ML-r2SCAN+rVV10 gives AlAg6As5S2 (space group P-6m2) an average sound velocity of 1.72 km/s.

ML-DFT (r2SCAN) gives cubic IrSmBa (space group Im-3m) an atomisation energy per atom of 4.81 eV/atom.

ML-DFT (r2SCAN) gives tetragonal Zr₂Sc₅Ta₂Si₄Bi₂F₄ (space group P4mm) a 450 nm reflectance of 44.4 %.

ML-r2SCAN shifted to the HSE06 gap with spin–orbit coupling predicts that trigonal LaSnNaBr₆ (space group P-31c) has a direct absorption edge (α = 10 μm⁻¹) of 4.07 eV.

ML-r2SCAN+rVV10 gives the rutile RuO₂(110)/monoclinic Ni₃Sn₄(100) interface a contact potential of 1.24 eV.

ML-DFT (r2SCAN) predicts that monoclinic Ag₅Ni₂In₄Zr₂La₃ (space group C2/m) has an estimated band gap including spin-orbit coupling of 0.00 eV.

ML-DFT (r2SCAN) predicts that orthorhombic SnAgAsS₂ (space group Cmc2₁) has a max. coupling kt² of 5.77 %.

ML-r2SCAN shifted to the HSE06 gap gives tetragonal InZn₂AgO₄ (space group I-42m) a real part of the refractive index for E ∥ c at 589 nm of 2.25.